Surrogate-model predictions

## 4H-SiC, As_Si-Mn_Si pair
ML-estimated HSE06 results
pair binding energy at total charge 0: 0.5 eV

## HfO2 (Pca21), complex of a Co interstitial and an extra, interstitial O atom
ML-estimated HSE06 results
pair binding energy for a Fermi level at mid-gap: 0.91 eV